# Surrogate-model predictions for materials that may not exist

With ML-r2SCAN+rVV10, we obtain for Cu4Np3BTe7S (P-1) an average electron effective mass of 2.1 m₀.
Calculations on Ti3Zr2Y2Sr4BaO18 (R3) (T = 300 K) with ML-r2SCAN yield a lattice contribution to thermal conductivity in the isotopically pure limit of 2.0 W/(m K).
Calculations on substitutional N on the O site (N(O)) in Y2CaSi3O10 (P-1) with ML-r2SCAN with HSE06 band edges (remark: further charges may be stable) yield a trap level E_t − E_v (0/-1) of 2.6 eV.
Calculations on SrMg2P2O8 (R-3m) with ML-r2SCAN yield an average electron effective mass of 0.5 m₀.
Calculations on Sc2Pt on Si(001), with segregated Se with ML-r2SCAN with HSE06 band edges (remark: this method failed a lab check) yield an n-SBH of 0.2 eV.
Calculations on an AgNbO3/PbZrO3 heterostructure on PrScO3(001) with an ML model of a dielectric-dependent hybrid + SOC (remark: this method failed a lab check) yield a valence-band offset (AgNbO3 minus PbZrO3) of 0.0 eV.
Calculations on the (20-21) face of InIr (P63/mmc) with ML-r2SCAN yield a surface energy γ of 1.4 J m-2.
With ML-r2SCAN, we obtain for Ba2Zr4O9F2 (C2/m) a rigidity modulus of 53 GPa.
With ML-r2SCAN+rVV10, we obtain for ZnCsRb2Br5 (I4/mcm) an effective mass of a hole (m*_h) of 3.2 m₀.
Calculations on a dilute Te impurity in carbon (P63/mmc) with ML-r2SCAN+rVV10 yield an impurity solution energy relative to its pure element of 7.4 eV.
With ML-r2SCAN, we obtain for the HfB2–GaN(000-1) interface an interfacial energy of 0.1 J m-2.
With ML-r2SCAN, we obtain for AuCoP2 (P21/m) an estimated energy gap of 0.0 eV.
With ML-r2SCAN+rVV10, we obtain for a single Zn ↔ Be site swap in Be31ZnO32 (Fmm2) (charge: 0) an energy cost of swapping two nearby atoms of 0.0 eV.
With ML-r2SCAN+rVV10, we obtain for Fm-3m Ca(111) on Cm ScAl3N4(010) [wurtzite (11-20)] (remark: this method failed a lab check) a work of separation per unit area of 1.5 J m-2.
Calculations on the (211) face of Fe2Mn2O7 (Fd-3m) with ML-r2SCAN yield a ΔE_H* (r2SCAN) of -1.9 eV.
With ML-r2SCAN, we obtain for the (20-1) face of Ga3C (C2) a surface energy γ of 0.8 J m-2.
With ML-r2SCAN+U, we obtain for ZnV2P4O14 (P1) an average electron effective mass of 18 m₀.
Calculations on Mg(0001) on diamond-type C(110) with ML-r2SCAN+rVV10 with HSE06 band edges yield an n-SBH of 4.1 eV.
Calculations on Al4TlCuSe8 (P-42m) with ML-HSE06 yield an ε_∞ of 6.5.
Calculations on RuZr (Pm-3m) with ML-r2SCAN yield an ω_p of 4.8 eV.
Calculations on a neutral vacancy on the Cu sublattice (V(Cu)) in CuTiO5Te (P-1) (μ_Cu at the Cu-rich limit) with ML-r2SCAN+rVV10 yield an E_f of 2.6 eV.
With ML-r2SCAN, we obtain for amorphous Al0.72Ta0.25Ga0.03Ox (remark: a learned potential made the glass) a static relative permittivity ε_r of 11.
With ML-r2SCAN with HSE06's shift, we obtain for amorphous Al-Si-O-N (cation ratio Al:Si = 79:21, N/(N+O) = 0.25) (remark: a learned potential made the glass; this method failed a lab check) an estimated Tauc band gap of 5.1 eV.
With ML-r2SCAN, we obtain for the Y3Ge5–H-terminated diamond(111) interface an interfacial energy of 0.0 J m-2.